Surrogate-model predictions for known or invented materials:

Crystal	Space group	Functional	Remark	Result
Ta9InSn2(11-23) slab	P-3c1	ML-PBEsol	-	surface energy 2.2 J/m²
ZnMn2F6	P42/mnm	ML-r2SCAN+U	-	bulk modulus 102 GPa
Ta3N4	P-6m2	ML-r2SCAN	-	bulk modulus 309 GPa
Fd-3m LaPt2(100)/R-3m Ba3P2O8(0001) interface	-	ML-r2SCAN+rVV10 with HSE06 band edges	this method failed a lab check	electron barrier 2.1 eV